Approximate values: calculated results with some random noise added.

What does approximate DFT-HSE06 give for the ΔEm for migration in the (0 0 1) plane of In migration by the vacancy mechanism in ZnO (P63mc, wurtzite, on Zn's site, paired with a vacancy of Zn, charge -1)? about 0.8 eV.
Note that the approximate DFT-HSE06 pairing energy for neutral defects (positive means attraction) for C_O–Al_Zr in monoclinic zirconia is about 3.3 eV.
[approximate DFT-r2SCAN] The valence band discontinuity ΔEv (positive if higher in AlAs) for the AlAs/GaAs(001) heterojunction is about -0.54 eV.
The conduction band discontinuity ΔEc (positive if higher in TiNBr) that approximate r²SCAN+rVV10 with HSE06 band edges assigns to a TiNBr/ZrNBr heterobilayer is about -0.6 eV.
For the segregation energy relative to bulk silicon for H as an interstitial at the interface of GaP on Si(001) (1.69×10¹⁴ per cm²), the approximate DFT-HSE06 value is about -0.05 eV.
Method: approximate DFT-HSE06; property: ΔEm for migration in the (0 0 1) plane; structure: the phosphorus–vacancy pair moving on the nitrogen sublattice in BN (boron nitride) (P63/mmc, hexagonal, charge state +1); value: 5.43 eV.
For the average segregation energy per defect for a (21-30) ruthenium grain boundary (form 2) containing an interstitial carbon impurity at position 1, the approximate r²SCAN (Ansatz, on a learned potential's structure, grain ang: 15, mesh ang: 32, relaxed ang: 11) value is -1.30 eV.
In this work, the electron barrier height shift for Sb for Si in plane 1 (site 1, with 1 Ni and 3 Si as neighbours) at a contact of amorphous Ni0.50Si0.50 on Si, sample 4 at the approximate HSE06 with spin–orbit coupling level is -0.4 eV.
